Estimated by a model fitted to DFT

According to ML-predicted r2SCAN+rVV10, P6422 TaSi2(10-10) on Cmcm NiB(111) has a W_sep of 3.49 J m-2.

According to ML-predicted r2SCAN+rVV10, MgB₂(101̄1) on top of CrSBr(001) (remark: this method failed a lab check: work of separation) has a W_sep of 0.36 J m-2.

According to ML-predicted r2SCAN+rVV10, I41/a CaWO4(001) on Fm-3m BaF2(111) has a W_sep of 0.62 J m-2.

According to ML-predicted r2SCAN+rVV10, RbLuSe₂(101̄4) on top of K₂S(110) has a W_sep of 0.43 J m-2.

According to ML-predicted r2SCAN+rVV10, BaNbO₃(111) on top of CaSe(100) (remark: this method failed a lab check: work of separation) has a W_sep of 0.87 J m-2.

According to ML-predicted r2SCAN+rVV10, LaMg₂(111) on top of LaCu₂(0001) has a W_sep of 2.43 J m-2.

According to ML-predicted r2SCAN+rVV10, PbTi₃O₇(100) on top of Ca₂Nb₂O₇(110) has a W_sep of 1.05 J m-2.

According to ML-predicted r2SCAN+rVV10, TiSe₂(0001) on top of BaS₃(100) (remark: this method failed a lab check: work of separation) has a W_sep of 0.28 J m-2.

According to ML-predicted r2SCAN+rVV10, I4/mmm HfH2(112) on Im-3m Cr(110) has a W_sep of 2.84 J m-2.

According to ML-predicted r2SCAN+rVV10, Pd₃Sn(100) on top of CdF₂(111) (remark: this method failed a lab check: work of separation) has a W_sep of 0.75 J m-2.

At the ML-predicted r2SCAN+rVV10 level, Fe(110) on RhSi(110) (FeSi structure) (remark: this method has passed no lab check, and failed one on pairs that react) shows a W_sep of 3.65 J m-2.

According to ML-predicted r2SCAN+rVV10, Mo₅Si₃(100) on top of Mg₂Sn(110) (remark: this method failed a lab check: work of separation) has a W_sep of 2.24 J m-2.

According to ML-predicted r2SCAN+rVV10, Pm-3m LuMg(100) on Fm-3m LaS(100) has a W_sep of 1.36 J m-2.

According to ML-predicted r2SCAN+rVV10, SrSn(001) on top of Ca₄P₂O(001) (remark: this method failed a lab check: work of separation) has a W_sep of 0.78 J m-2.

At the ML-predicted r2SCAN+rVV10 level, GaAs(110) on top of UO₃(110) shows a W_sep of 0.97 J m-2.

According to ML-predicted r2SCAN+rVV10, Ru(101̄0) on top of TaGe₂(101̄1) has a W_sep of 4.13 J m-2.

At the ML-predicted r2SCAN+rVV10 level, Fd-3m YIr2(111) on P63mc GaN(0001)B (remark: this method failed a lab check: work of separation) shows a W_sep of 4.56 J m-2.

According to ML-predicted r2SCAN+rVV10, Pd₃Sn(110) on top of NbIr(101) has a W_sep of 3.57 J m-2.

At the ML-predicted r2SCAN+rVV10 level, Co₂FeAl(111) on top of PtAl(111) shows a W_sep of 4.67 J m-2.

According to ML-predicted r2SCAN+rVV10, Al-terminated V₂AlC(0001) with a CuPd(110) overlayer (remark: this method has passed no lab check, and failed one on pairs that react) has a W_sep of 4.15 J m-2.

At the ML-predicted r2SCAN+rVV10 level, Au(110) on top of HfS₂(0001) (remark: this method failed a lab check: work of separation) shows a W_sep of 0.7 J m-2.

According to ML-predicted r2SCAN+rVV10, C2/m Pt3Si(11-1) on Pnma PbBr2(001) (remark: this method failed a lab check: work of separation) has a W_sep of 0.72 J m-2.

At the ML-predicted r2SCAN+rVV10 level, hexagonal Co(101̄0) on top of Y₂BiO₂(101) shows a W_sep of 1.68 J m-2.

According to ML-predicted r2SCAN+rVV10, P4/nmm BaZrN2(001) on P-43m Cu3TaSe4(100) has a W_sep of 1.26 J m-2.

At the ML-predicted r2SCAN+rVV10 level, P63/mmc PtSb(10-10) on P63/mmc K3Bi(10-10) (remark: this method failed a lab check: work of separation) shows a W_sep of 0.75 J m-2.

At the ML-predicted r2SCAN+rVV10 level, ThN(100) on top of HfN(100) shows a W_sep of 1.49 J m-2.

At the ML-predicted r2SCAN+rVV10 level, Pd₃Te₂(010) on top of FeSn(101̄0) shows a W_sep of 1.93 J m-2.

According to ML-predicted r2SCAN+rVV10, RuTe₂(110) on top of CaBr₂(010) has a W_sep of 0.59 J m-2.

According to ML-predicted r2SCAN+rVV10, cubic CdS(110) on top of Cu₂ZnGeTe₄(100) has a W_sep of 0.48 J m-2.

According to ML-predicted r2SCAN+rVV10, I4/m Hf5Te4(100) on F-43m TiPtGe(110) (remark: this method failed a lab check: work of separation) has a W_sep of 1.51 J m-2.

According to ML-predicted r2SCAN+rVV10, In(001) on top of RbCaF₃(100) (remark: this method failed a lab check: work of separation) has a W_sep of 0.3 J m-2.

At the ML-predicted r2SCAN+rVV10 level, LiGaO₂(100) with a Re(0001) overlayer (remark: this method failed a lab check: a work of adhesion's change between two substrates) shows a W_sep of 1.97 J m-2.